Surrogate-model predictions

- HfZrO4 (Pc), Y on Hf's site next to interstitial O, an ordered alloy: surrogate DFT-HSE06 (remark: shallow levels aren't counted) charge-state transition level (2+/1+) referenced to the VBM 0.57 eV
- sapphire (Al₂O₃), pair made of hafnium replacing aluminum and copper in an interstitial position: ML-predicted DFT-HSE06 (remark: shallow levels aren't counted) charge-state transition level (4+/3+) referenced to the VBM 0.37 eV
- ZnTe (#216), carbon hopping between interstitial positions, zinc-blende, doubly positive: ML-predicted DFT-r2SCAN migration barrier 0.74 eV
- 4H-SiC, pair made of chlorine replacing silicon and tellurium replacing silicon: ML-estimated DFT-HSE06 E_bind (> 0 is attractive) for (Cl_Si-Te_Si)²⁻ from Cl_Si²⁻ + Te_Si⁰ 1.32 eV
- α-SnO, pair made of fluorine replacing oxygen and lanthanum replacing tin: ML-predicted DFT-HSE06 E_bind (> 0 is attractive) for (F_O-La_Sn)²⁺ from F_O¹⁺ + La_Sn¹⁺ -0.04 eV
- β-Si₃N₄, pair made of selenium replacing nitrogen and titanium replacing silicon: ML-DFT-HSE06 E_bind (> 0 is attractive) for EF = Ev + Eg/2 0.45 eV
- rhombohedral perovskite LaAlO₃, pair made of molybdenum replacing lanthanum and strontium replacing aluminum: estimated DFT-HSE06 (remark: shallow levels aren't counted) charge-state transition level (4+/3+) referenced to the VBM 0.15 eV
- cubic In₂O₃, pair made of molybdenum replacing indium and titanium replacing indium: estimated DFT-HSE06 E_bind (> 0 is attractive) for (Mo_In-Ti_In)³⁺ from Mo_In²⁺ + Ti_In¹⁺ -0.54 eV
- CaF₂ (#225), palladium hopping between interstitial positions, fluorite-type, doubly positive: ML-DFT-r2SCAN migration barrier 2.08 eV
- InGaZnO4 (P2/m), Be on In's site next to a vacancy of In, an ordered alloy: estimated DFT-HSE06 E_bind (> 0 is attractive) for (Be_In-V_In)⁴⁻ from Be_In¹⁻ + V_In³⁻ -0.8 eV
- monoclinic HfO2 (P21/c), Br on O's site next to W on Hf's site: estimated DFT-HSE06 (remark: shallow levels aren't counted) charge-state transition level (1+/0) referenced to the VBM 4.36 eV
- wurtzite ZnO (P63mc), interstitial Cl next to interstitial Zn: ML-estimated DFT-HSE06 E_bind (> 0 is attractive) for p-type limit, EF = Ev -0.78 eV